At the ML-HSE06 + SOC level, the GaSb/AlAs1−xSbx (x = 0.8125) heterojunction grown on In0.875Ga0.125As(001) (remark: this method failed a lab check) shows a VBO (first layer relative to the second layer) of 0.59 eV. According to ML-r2SCAN, Ca3Ga2Cu7Ge12Pt3 in P-4m2, No. 115 has an estimated electronic band gap of 0.00 eV. At the ML-r2SCAN+rVV10 level, the (010) KSrCo3PtBi4 surface in P-1, No. 2 shows a vacuum work function of 3.36 eV. According to ML-r2SCAN with HSE06 band edges, CaAu5 on Ge(111) (remark: this method failed a lab check) has an n-type SBH of 0.55 eV.